Values estimated by a neural network for known or invented materials:

We ran ML-r2SCAN on Y3NiRh2 (space group P-3m1) and found that its intrinsic resistivity at 300 K is 12.2 micro-ohm cm. We ran ML-r2SCAN on orthorhombic Ba2ZnGeSi2 (space group Pmm2) and found that its intrinsic resistivity at 300 K is 68 micro-ohm cm. We ran ML-r2SCAN on monoclinic Sr2Dy3Pt4 (space group P2_1/c) and found that its intrinsic resistivity at 300 K is 75 micro-ohm cm. When monoclinic RbHfTi2N4 (space group P2_1/m) is calculated with ML-r2SCAN, the intrinsic resistivity at 300 K is 57 micro-ohm cm. When Li2Pt3Ge (space group R-3m) is calculated with ML-r2SCAN, the intrinsic resistivity at 300 K is 21.8 micro-ohm cm. When Au2Zn (space group I4/mmm) is calculated with ML-r2SCAN, the intrinsic resistivity at 300 K is 6.3 micro-ohm cm. When trigonal HgAs2 (space group P-3m1) is calculated with ML-PBEsol+SOC, the intrinsic resistivity at 300 K is 41.6 micro-ohm cm. We ran ML-PBEsol+SOC on tetragonal Fe8Co3Si5 (space group P4/nbm) and found that its intrinsic resistivity at 300 K is 49 micro-ohm cm. We ran ML-r2SCAN on tetragonal MgSc10Pd4RhAu9 (space group I4/mmm) and found that its intrinsic resistivity at 300 K is 21.2 micro-ohm cm. We ran ML-PBEsol on LiBa2Zr (space group R3m) and found that its intrinsic resistivity at 300 K is 100 micro-ohm cm. When Mn5Al2Si3 (space group Pmmm) is calculated with ML-r2SCAN, the intrinsic resistivity at 300 K is 42.4 micro-ohm cm. When cubic YMgCu2 (space group Fm-3m) is calculated with ML-r2SCAN, the intrinsic resistivity at 300 K is 16.0 micro-ohm cm. We ran ML-r2SCAN on trigonal Nb2Ru3Cd (space group P-3m1) and found that its intrinsic resistivity at 300 K is 41.1 micro-ohm cm. We ran ML-r2SCAN on Sc8Fe2Zn (space group Imm2) and found that its intrinsic resistivity at 300 K is 176 micro-ohm cm. When Ti5B9C (space group Amm2) is calculated with ML-r2SCAN, the intrinsic resistivity at 300 K is 9.9 micro-ohm cm. We ran ML-r2SCAN on CuRuO3 (space group Im-3) and found that its intrinsic resistivity at 300 K is 34.6 micro-ohm cm.